Machine-learning estimates, not calculations

surrogate r2SCAN+rVV10 predicts that the CuS2(110) [Pa-3]/CaS(100) [Fm-3m] interface (remark: this method failed a lab check: work of separation) has a work of separation of 0.48 J/m^2. surrogate r2SCAN+rVV10 gives the TiRe(110) [Pm-3m]/MoO3(100) [Pnma] interface (remark: this method failed a lab check: work of separation) a work of separation of 3.13 J/m^2. surrogate r2SCAN+rVV10 gives the Cu(111) [Fm-3m]/Ni2In3(01-11) [P-3m1] interface a work of separation of 2.4 J/m^2. surrogate r2SCAN+rVV10 gives RuAl(110) bonded to TeO2(101) (remark: this method failed a lab check: a work of adhesion's change between two substrates) a work of separation of 1.25 J/m^2. surrogate r2SCAN+rVV10 predicts that P4/nmm CuMnAs(001) on Pnma YCuS2(100) (remark: this method failed a lab check: work of separation) has a work of separation of 1.22 J/m^2. surrogate r2SCAN+rVV10 predicts that the CdS(0001)B [P6_3mc]/TlBiS2(0001) [R-3m] interface has a work of separation of 0.62 J/m^2. surrogate r2SCAN+rVV10 gives Al3Sc(111) on TiN(110) (rock salt structure) (remark: this method has passed no lab check, and failed one on pairs that react) a work of separation of 2.71 J/m^2. surrogate r2SCAN+rVV10 gives P63/mmc Er(10-10) on R-3m B6O(01-12) (remark: this method failed a lab check: work of separation) a work of separation of 4.04 J/m^2. surrogate r2SCAN+rVV10 predicts that the Pt3Si(10-1) [C2/m]/BaZnF4(110) [Cmc2_1] interface (remark: this method failed a lab check: work of separation) has a work of separation of 1.19 J/m^2. surrogate r2SCAN+rVV10 gives the Pt3Ge2(100) [Pnma]/SrSn(010) [Cmcm] interface a work of separation of 1.98 J/m^2. surrogate r2SCAN+rVV10 gives the TaP(001) [I4_1md]/Al4C3(0001) [R-3m] interface (remark: this method failed a lab check: work of separation) a work of separation of 2.51 J/m^2. surrogate r2SCAN+rVV10 predicts that the ZnSe(110) [F-43m]/Pr2O2S(0001) [P-3m1] interface has a work of separation of 0.5 J/m^2. surrogate r2SCAN+rVV10 gives the HfTe3(001) [P2_1/m]/PdSi(101) [Pnma] interface a work of separation of 0.88 J/m^2. surrogate r2SCAN+rVV10 gives the W2C(111) [Pbcn]/NdPdBi(110) [F-43m] interface (remark: this method failed a lab check: work of separation) a work of separation of 2.72 J/m^2. surrogate r2SCAN+rVV10 gives Nb(110) bonded to rutile-type GeO2(101) (remark: this method failed a lab check: a work of adhesion's change between two substrates) a work of separation of 4.52 J/m^2. surrogate r2SCAN+rVV10 gives Cmcm HfSi2(021) on Ia-3 La2O3(110) (remark: this method failed a lab check: work of separation) a work of separation of 1.12 J/m^2. surrogate r2SCAN+rVV10 predicts that the LuIr2(100) [Fd-3m]/ZrN(100) [Fm-3m] interface has a work of separation of 2.93 J/m^2. surrogate r2SCAN+rVV10 gives the RuSb2(010) [Pnnm]/MgAl2Se4(0001) [R-3m] interface a work of separation of 0.28 J/m^2. surrogate r2SCAN+rVV10 gives the Cr3C2(101) [Pnma]/La(111) [Fm-3m] interface a work of separation of 3.3 J/m^2. surrogate r2SCAN+rVV10 predicts that Pm-3m ZrRu(110) on Fm-3m Cu(100) has a work of separation of 3.62 J/m^2. surrogate r2SCAN+rVV10 gives the WC(11-20) [P-6m2]/Sr2Ge(100) [Pnma] interface (remark: this method failed a lab check: work of separation) a work of separation of 2 J/m^2. surrogate r2SCAN+rVV10 gives the Ta2C(01-11) [P-3m1]/FeSe2(101) [Pnnm] interface (remark: this method failed a lab check: work of separation) a work of separation of 2.35 J/m^2. surrogate r2SCAN+rVV10 predicts that the Na(110) [Im-3m]/BaBiO3(010) [C2/m] interface (remark: this method failed a lab check: work of separation) has a work of separation of 1.6 J/m^2. surrogate r2SCAN+rVV10 gives P4/mcc TaTe4(110) on Cmcm TiSi2(001) a work of separation of 0.73 J/m^2.